Compound; Space group; Method; Resistivity times mean free path [×10⁻¹⁶ Ω m²]
AcCdSn; P-62m; ML-r²SCAN; 120
Sc2Al3Ga2; C2/m; ML-r²SCAN; 16.7
Sc6MgMn2; Immm; ML-r²SCAN; 34.3
ScZr2Cu; P4mm; ML-r²SCAN; 16.5